## Sr3Cr on SiO2
ML-r2SCAN results
remark: a learned potential made the glass
W_sep (unrelaxed): 3.06 J/m2

## crystalline Nb3HfC4 on HfO2
ML-r2SCAN results
remark: a learned potential made the glass
W_sep (unrelaxed): 1.76 J/m2

## crystalline TaYN2 on HfO2
ML-r2SCAN results
remark: a learned potential made the glass
W_sep (unrelaxed): 2.09 J/m2

## GaSi on amorphous Al2O3
ML-r2SCAN results
remark: a learned potential made the glass
W_sep (unrelaxed): 1.23 J/m2

## crystalline WYN2 on amorphous HfO2
ML-r2SCAN results
remark: a learned potential made the glass
W_sep (unrelaxed): 2.32 J/m2

## crystalline MoC on Al2O3, with 4.5 O/nm² at the interface
ML-r2SCAN results
remark: a learned potential made the glass
W_sep (unrelaxed): 2.19 J/m2

## Zr3Rh on Al2O3, with 7 O/nm² at the interface
ML-r2SCAN results
remark: a learned potential made the glass
W_sep (unrelaxed): 2.89 J/m2

## crystalline CaTa on amorphous HfSiO4
ML-r2SCAN results
remark: a learned potential made the glass
W_sep (unrelaxed): 3.00 J/m2

## FeMg on HfO2
ML-r2SCAN results
remark: a learned potential made the glass
W_sep (unrelaxed): 1.89 J/m2

## crystalline HfIrC2 on amorphous Al2O3 with 4.5 O/nm² between them
ML-r2SCAN results
remark: a learned potential made the glass
W_sep (unrelaxed): 2.62 J/m2

## Mo3Ba on SiO2
ML-r2SCAN results
remark: a learned potential made the glass
W_sep (unrelaxed): 2.09 J/m2

## crystalline Hf3Ti on amorphous SiO2
ML-r2SCAN results
remark: a learned potential made the glass
W_sep (unrelaxed): 3.48 J/m2

## SiW on amorphous HfO2
ML-r2SCAN results
remark: a learned potential made the glass
W_sep (unrelaxed): 1.62 J/m2

## Ti3Mo on Al2O3
ML-r2SCAN results
remark: a learned potential made the glass
W_sep (unrelaxed): 3.70 J/m2

## AgPb on Al2O3
ML-r2SCAN results
remark: a learned potential made the glass
W_sep (unrelaxed): 0.25 J/m2

## Lu3Pd on HfO2
ML-r2SCAN results
remark: a learned potential made the glass
W_sep (unrelaxed): 3.90 J/m2

## Cr3Mn on ZrO2, with 4.5 O/nm² at the interface
ML-r2SCAN results
remark: a learned potential made the glass
W_sep (unrelaxed): 3.14 J/m2

## IrMo on HfO2
ML-r2SCAN results
remark: a learned potential made the glass
W_sep (unrelaxed): 2.82 J/m2

## RhRu on amorphous ZrO2
ML-r2SCAN results
remark: a learned potential made the glass
W_sep (unrelaxed): 1.97 J/m2

## Al3Be on Al2O3
ML-r2SCAN results
remark: a learned potential made the glass
W_sep (unrelaxed): 1.81 J/m2

## crystalline Ir3TaN4 on SiO2
ML-r2SCAN results
remark: a learned potential made the glass
W_sep (unrelaxed): 0.69 J/m2

## largely disordered AgAl on Al2O3
ML-r2SCAN results
remark: a learned potential made the glass
W_sep (unrelaxed): 1.72 J/m2

## crystalline V3YN4 on amorphous Al2O3 with 4.5 O/nm² between them
ML-r2SCAN results
remark: a learned potential made the glass
W_sep (unrelaxed): 3.39 J/m2

## Al3Be on HfO2
ML-r2SCAN results
remark: a learned potential made the glass
W_sep (unrelaxed): 2.31 J/m2

## Ni3Hf on ZrO2
ML-r2SCAN results
remark: a learned potential made the glass
W_sep (unrelaxed): 2.85 J/m2

## Rh3Ni on Al2O3
ML-r2SCAN results
remark: a learned potential made the glass
W_sep (unrelaxed): 1.43 J/m2

## PtSi3 on SiO2
ML-r2SCAN results
remark: a learned potential made the glass
W_sep (unrelaxed): 0.87 J/m2

## Ba3Y on HfO2
ML-r2SCAN results
remark: a learned potential made the glass
W_sep (unrelaxed): 2.71 J/m2

## Au3Tc on amorphous Al2O3
ML-r2SCAN results
remark: a learned potential made the glass
W_sep (unrelaxed): 0.64 J/m2

## largely disordered AuHf on ZrO2
ML-r2SCAN results
remark: a learned potential made the glass
W_sep (unrelaxed): 4.09 J/m2

## Au3Zr on ZrO2
ML-r2SCAN results
remark: a learned potential made the glass
W_sep (unrelaxed): 2.14 J/m2

## crystalline W3VC4 on ZrO2, with 4.5 O/nm² at the interface
ML-r2SCAN results
remark: a learned potential made the glass
W_sep (unrelaxed): 3.28 J/m2